{"compound": "SrZrSb2O8", "space_group": "C2/m", "method": "ML-r2SCAN shifted to the HSE06 gap", "V_d": 38.0}
{"compound": "Ba3Ta8TiO25", "space_group": "Pnma, no. 62", "method": "ML-HSE06", "electronic polarizability α_e [Å³ per formula unit]": 58.2}
{"compound": "Zn3CrGe2", "space_group": "P6322, no. 182", "method": "ML-r2SCAN", "longitudinal wave speed c_L [km s⁻¹]": 4.52}
{"compound": "Ra2ScOsO6", "space_group": "Fm-3m, no. 225", "method": "ML-r2SCAN shifted to the HSE06 gap", "threshold energy for direct absorption of 10 per micrometer [eV]": 2.84}